Machine-learned estimates follow: all values approximate what the named method would give, and none is a calculation or measurement. Some random noise has been added.

The surrogate r2SCAN prediction for the minimum segregation energy (interface minus semiconductor interior, at the most favourable site) of S at an interstitial site at the interface between tin and silicon(110) (remark: an idealized interface) is -2.56 eV.
With the surrogate r2SCAN functional, the segregation energy (negative when the best interface site is more stable than a site inside the semiconductor) for the V3Ge/silicon(110) interface with Zr at an interstitial site (remark: an idealized interface) works out to about -2.8 eV.
The surrogate r2SCAN value of the segregation energy (final minus initial energy as the dopant leaves the semiconductor interior for the best interface site) for an interstitial Pd atom at the interface of YPt3 (relaxed from COD 1537937) on germanium(001) (remark: an idealized interface) is -1.21 eV.
In surrogate r2SCAN, the dopant segregation energy associated with an interface between Cr3Ga and silicon(001) containing a single Nb interstitial (remark: an idealized interface) is about -3.2 eV.
Surrogate r2SCAN puts the interfacial dopant segregation energy for the N_i defect located at the silicon(001)/strontium boundary (remark: an idealized interface) at -2.43 eV.
According to surrogate r2SCAN, the interfacial dopant segregation energy for an interface between amorphous ZrO1.71N0.19 and SiGe3(001) containing substitutional Al on the Si site (remark: an idealized interface; a learned potential made the glass) equals about -0.7 eV.
Q: What is the surrogate r2SCAN energy of segregation (dopant at the optimal interface site minus dopant in the semiconductor) for the amorphous Sc0.9Al0.1O1.5/silicon(001) heterointerface hosting one Bi atom in place of a host Si atom (remark: an idealized interface; a learned potential made the glass)? A: about -0.5 eV.
In the case of an interface between tungsten mononitride and silicon(110) containing an extra Zr atom between lattice sites (remark: an idealized interface), the bulk-to-interface segregation energy from surrogate r2SCAN is -3.4 eV.
The surrogate r2SCAN result for the bulk-to-interface segregation energy of one Fe atom in an interstitial position in the interfacial region of scandium monosilicide/germanium(110) (remark: an idealized interface) is about -2.6 eV.
The dopant segregation energy (positive if the dopant prefers the semiconductor interior to every interface site) that surrogate r2SCAN assigns to the vanadium nitride/silicon(001) heterointerface hosting substitutional Ga (remark: an idealized interface) is -0.7 eV.
For one Ta atom in an interstitial position at the junction of Pd5B2 and silicon(001) (remark: an idealized interface), the surrogate r2SCAN energy of segregation (dopant at the optimal interface site minus dopant in the semiconductor) is -2.59 eV.
Modelling substitutional Ga on the Si site at the interface of ScNi2Ga (relaxed from COD 1523490) on silicon(110) (remark: an idealized interface) with surrogate r2SCAN, one finds that the best-site segregation energy is -0.93 eV.
If you need the segregation energy (energy change on moving the dopant from inside the semiconductor to its most stable interface site) for Zn substituting for Si at the interface that silicon(110) forms with Mo3Ge (A15) (remark: an idealized interface), surrogate r2SCAN gives -1.6 eV.
